Neural-network predictions for real and hypothetical materials.

[an ML model of the study of adsorption in HSE06+D4 (starting from r²SCAN's structures)] V2Os7C(10-11) surface (P-3m1): adsorption energy of H by HSE06+D4 = -1.07 eV
[ML-RPBE] Fe18Si2Ge3Se(110) surface (P2_1/m): adsorption energy of O by RPBE = -0.36 eV
[ML-RPBE] TiAlAs2(100) surface (Pmn2_1): adsorption energy of H by RPBE = -0.19 eV
[an ML model of the study of adsorption in HSE06+D4 (starting from r²SCAN's structures)] Ba6Rh2Au (C2/m), (010) surface: adsorption energy of F by HSE06+D4 = -2.84 eV
[ML-r2SCAN meta-GGA] gallium orthoniobate(001) surface (C2/m): adsorption energy of O by r2SCAN = 3.19 eV
[an ML model of the study of adsorption in HSE06 (starting from r²SCAN's structures)] ZnAlAsS (R3m), (11-20) surface: adsorption energy of S by HSE06 = -0.10 eV
[ML-r2SCAN meta-GGA] Ca4RuSi(101) surface (P4/nmm): adsorption energy of OH by r2SCAN = -2.56 eV
[ML-r2SCAN meta-GGA] Pb2NbSe2 (R3m), (0001) surface: adsorption energy of H by r2SCAN = 0.27 eV
[an ML model of the study of adsorption in HSE06 (starting from r²SCAN's structures)] CaBi2Te4(211) surface (Fd-3m): adsorption energy of H by HSE06 = 0.64 eV
[an ML model of the study of adsorption in HSE06+D4 (starting from r²SCAN's structures)] Mg4Ta6Mo6Pt2C9 (C2/m), (001) surface: adsorption energy of O by HSE06+D4 = -0.14 eV
[an ML model of the study of adsorption in HSE06+D4 (starting from r²SCAN's structures)] Er4GeN3(0001) surface (P6_3/mmc): adsorption energy of O by HSE06+D4 = -3.48 eV
[ML-BEEF-vdW, on RPBE's structures] Ti2Ni9Sn (P4/mmm), (001) surface: adsorption energy of H by BEEF-vdW = -0.57 eV
[ML-RPBE] ScNb5Cu3(001) surface (Amm2): adsorption energy of H by RPBE = -0.74 eV
[an ML model of the study of adsorption in HSE06+D4 (starting from r²SCAN+rVV10's structures)] MgV4Co2Ni10O23 (P2), (101) surface: adsorption energy of CO by HSE06+D4 = -1.09 eV
[ML-RPBE] Nb4AlC2(11-20) surface (P-6m2): adsorption energy of C by RPBE = 1.28 eV
[ML-RPBE] BaCo6As6S6(001) surface (F222): adsorption energy of H by RPBE = -0.14 eV
[an ML model of the study of adsorption in HSE06+D4 (starting from r²SCAN's structures)] FePd2Ge5 (I4/mmm), (114) surface: adsorption energy of CO by HSE06+D4 = -1.22 eV
[ML-BEEF-vdW, on RPBE's structures] LaPd2Zn3(100) surface (Cmcm): adsorption energy of O by BEEF-vdW = -2.03 eV
[ML-r2SCAN meta-GGA] Sc6RhAu5(131) surface (Cmmm): adsorption energy of F by r2SCAN = -2.72 eV
[ML-RPBE] Y2Mg15Zn2(0001) surface (R-3m): adsorption energy of H by RPBE = -0.36 eV
[an ML model of the study of adsorption in HSE06+D4 (starting from r²SCAN's structures)] AgSi(011) surface (Pnma): adsorption energy of S by HSE06+D4 = -0.98 eV
[ML-r2SCAN meta-GGA] ScCuIn(11-21) surface (P-62m): adsorption energy of H2O by r2SCAN = -1.09 eV
[an ML model of the study of adsorption in HSE06+D4 (starting from r²SCAN+rVV10's structures)] CdGa2SiN4(010) surface (Pmn2_1): adsorption energy of O by HSE06+D4 = 2.37 eV
[ML-r2SCAN meta-GGA] B2Pd2Si (C2/c), (11-1) surface: adsorption energy of O by r2SCAN = -1.11 eV